Rb2HfSc8Te9S [Pccm], neutral Sc vacancy, Sc-rich by ML-r2SCAN+rVV10 → formation energy 0.96 eV
manganese monoboride [No. 62], neutral B monovacancy (V_B), B-rich limit by ML-r2SCAN → formation energy 2.12 eV
TaPd2 [Immm], neutral Ta vacancy, Ta-rich by ML-r2SCAN → formation energy 2.86 eV
Ag3 Ba6 Zr1 [No. 11], neutral Ba monovacancy (V_Ba), Ba-rich limit by ML-r2SCAN → formation energy 1.02 eV
strontium tungsten oxide [No. 88], neutral Sr monovacancy (V_Sr), Sr-rich limit by ML-r2SCAN → formation energy 11.95 eV
Hf1 N5 Ta1 Ti3 [No. 8], neutral N monovacancy (V_N), N-rich limit by ML-r2SCAN → formation energy 2.58 eV
Ag1 Hg2 In1 Te4 [No. 121], neutral Ag monovacancy (V_Ag), Ag-rich limit by ML-r2SCAN → formation energy 0.56 eV
LiLa2RuO6 [P21/c], neutral O vacancy, O-rich by ML-r2SCAN+U → formation energy 3.92 eV
Ga1 O12 Ti3 Tl9 [No. 6], neutral O monovacancy (V_O), O-rich limit by ML-r2SCAN → formation energy 3.93 eV
Bi6 Fe8 Sb3 Sc4 Se3 [No. 3], neutral Sb monovacancy (V_Sb), Sb-rich limit by ML-r2SCAN → formation energy 2.10 eV
Ba3 Br2 Gd2 O5 [No. 139], neutral O monovacancy (V_O), O-rich limit by ML-r2SCAN → formation energy 6.34 eV
Mo2 N3 W1 [No. 12], neutral N monovacancy (V_N), N-rich limit by ML-r2SCAN → formation energy 1.49 eV
Sr2AgZn2V3O12 [I41/acd], neutral O vacancy, O-rich by ML-r2SCAN → formation energy 4.42 eV
Rb3 S3 Si1 [No. 12], neutral S monovacancy (V_S), S-rich limit by ML-r2SCAN → formation energy 3.52 eV
O6 Rh1 Sc1 Sr2 [No. 14], neutral O monovacancy (V_O), O-rich limit by ML-r2SCAN → formation energy 2.61 eV
Co1 N1 U3 [No. 63], neutral Co monovacancy (V_Co), Co-rich limit by ML-r2SCAN → formation energy 1.73 eV
Ca2 Ge1 S4 [No. 62], neutral Ge monovacancy (V_Ge), Ge-rich limit by ML-r2SCAN → formation energy 4.21 eV
Fe2 O12 Si4 Sr1 [No. 5], neutral O monovacancy (V_O), O-rich limit by ML-r2SCAN+U → formation energy 4.36 eV
Lu1 N9 Ni3 Sc2 Zr3 [No. 43], neutral N monovacancy (V_N), N-rich limit by ML-r2SCAN → formation energy 1.19 eV
C2SnO4 [P42/mbc], neutral O vacancy, O-rich by ML-r2SCAN → formation energy 4.01 eV
Au1 Pm1 Sm2 [No. 63], neutral Pm monovacancy (V_Pm), Pm-rich limit by ML-r2SCAN → formation energy 2.05 eV
B18 Ca1 Li2 O30 Sr1 [No. 1], neutral O monovacancy (V_O), O-rich limit by ML-r2SCAN → formation energy 5.54 eV
Ba9 Hf4 O17 [No. 6], neutral O monovacancy (V_O), O-rich limit by ML-r2SCAN → formation energy 6.29 eV
RbLuS2 [R-3m], neutral S vacancy, S-rich by ML-r2SCAN+rVV10 → formation energy 5.29 eV
Ca1 O12 Ti4 Zn3 [No. 204], neutral Zn monovacancy (V_Zn), Zn-rich limit by ML-r2SCAN+U → formation energy 5.59 eV
La3EuZr4O14 [R-3m], neutral O vacancy, O-rich by ML-r2SCAN → formation energy 3.93 eV
Fr2 O4 Y1 [No. 15], neutral O monovacancy (V_O), O-rich limit by ML-r2SCAN → formation energy -0.02 eV
Ir1 S1 Si1 [No. 129], neutral Si monovacancy (V_Si), Si-rich limit by ML-r2SCAN → formation energy 2.85 eV
Fe1 Hf2 O10 P2 [No. 14], neutral O monovacancy (V_O), O-rich limit by ML-r2SCAN+U → formation energy 5.31 eV
Zr2AgB3 [R-3m], neutral B vacancy, B-rich by ML-r2SCAN → formation energy 2.81 eV
Hf1 K2 S2 Se1 [No. 63], neutral S monovacancy (V_S), S-rich limit by ML-r2SCAN+rVV10 → formation energy 4.58 eV
Mn1 S14 Si2 Y6 [No. 143], neutral Mn monovacancy (V_Mn), Mn-rich limit by ML-r2SCAN+rVV10 → formation energy 2.92 eV